Estimates, from a fitted model

For each compound: ML-estimated fundamental band gap [electronvolts]; ML-estimated formation enthalpy [eV/atom]; ML-estimated static relative permittivity; ML-estimated atomic volume [Å³]; ML-estimated linear thermal expansion coefficient [10⁻⁶/K]
KCa2AuO3F2: 2.9, -2.5, 10, 14.81, 17.8
Ag2Y2Ti3O10: 2.9, -2.9, 79, 11.89, 9.7
TeRhBi: 0.16, -0.43, 37, 22.9, 10.8
Tb2BaS4: 2.8, -2.4, 14, 25.5, 11.9
Tl2SiTe3: 0.8, -0.27, 22, 32.6, 20.9
Na2Mn(SeO3)2: 4.0, -1.6, 8, 13.78, 21.9
As8I2O11: 3.1, -1.2, 10, 18.28, 25.0
Rb3GeP0.99As0.01Se7: 2.0, -0.80, 9, 31.1, 29.0